ML-r2SCAN gives AuRh2TiLa6 [Cm] an interband imaginary permittivity ε″ at 2 eV of 18.

ML-r2SCAN+rVV10 gives La4Al2PS [Imma] an interband imaginary permittivity ε″ at 2 eV of 10.

ML-r2SCAN predicts that LiV3S4 [P-43m] has an interband imaginary permittivity ε″ at 2 eV of 2.8.

ML-r2SCAN predicts that Mn2FeSi3 [C2/m] has an interband imaginary permittivity ε″ at 2 eV of 19.